# Estimates from a network trained on simulations for possibly hypothetical materials

When Th2CdP2O2 (P-4m2) is calculated with ML-r2SCAN, the hole mass is 0.53 m_e. We ran ML-r²SCAN with HSE06's shift on amorphous (Ga2O3)0.681(ZrO2)0.185(CaO)0.134 (remark: a learned potential made the glass; this method failed a lab check) and found that its predicted Tauc gap is 3.90 eV. We ran ML-r²SCAN+rVV10 with HSE06 band edges on Ti(0001)/SnSe2 monolayer (remark: this method failed a lab check) and found that its electron barrier is 0.66 eV. When Au8Hg8Si16BiAs31 (P1, #1) is calculated with ML-r²SCANh, the predicted band gap is 0.46 eV.